FeF3 [R-3m]; ML-r2SCAN shifted to the HSE06 gap; refractive index at 589 nm (across c) 1.56
Sc6Ni16Si7 [Fm-3m]; ML-DFT (r2SCAN); vibrational free energy (200 K) 28.8 meV/atom
Pb(111)/rutile-type RuO₂(110) interface; ML-r2SCAN+rVV10 (remark: this method failed a lab check); work of adhesion (at most twice the metal's surface energy) 0.94 J/m²
Ti₂IrAu₂ [I4/mmm]; ML-DFT (r2SCAN); rms Fermi velocity 3.55 ×10⁵ m/s